These calculated values have been blurred a little, so none is exact

| Formula | System | Theory | Remark | -2/-4 level relative to the VBM [eV] |
|---|---|---|---|---|
| monoclinic HfO2 | C on O's site next to Sn on Hf's site | approximate HSE06 | some electrons of C_O–Sn_Hf(-4) may be the host's own | 4.91 |